Machine-learning estimates for known or invented materials

When Rb2LiCu6I3Cl6 [#11] is calculated with ML-r²SCAN+rVV10 shifted to the HSE06 gap, the absorption coefficient at 589 nm from direct transitions is 0.0 per μm.
We ran ML-r²SCAN shifted to the HSE06 gap with spin–orbit coupling on Cs2Pb2Te2C [#4] and found that its absorption coefficient at 589 nm from direct transitions is 20.6 per μm.